Surrogate-model predictions

hexagonal NbB<sub>2</sub> (10-11)/tetragonal ZnSnP<sub>2</sub> (100)
functional: ML-estimated r2SCAN+rVV10
remark: this method failed a lab check: work of separation
work of separation per unit area: 1.29 J m-2

tetragonal MnIr (101)/bcc Ta (110)
functional: ML-estimated r2SCAN+rVV10
work of separation per unit area: 4.84 J m-2

trigonal Sb<sub>2</sub>Te (0001)/cubic ScAs (100)
functional: ML-estimated r2SCAN+rVV10
work of separation per unit area: 0.59 J m-2

cubic MgAl<sub>2</sub>O<sub>4</sub> (110)/tetragonal InGaP<sub>2</sub> (112) [zincblende (110)]
functional: ML-estimated r2SCAN+rVV10
work of separation per unit area: 1.19 J m-2